Estimated by a model fitted to DFT

Task: estimate the surrogate r2SCAN result for Hf on interstitial sites with charge +1 in bulk 2H-WSe2.
Answer: rate-limiting migration barrier 1.75 eV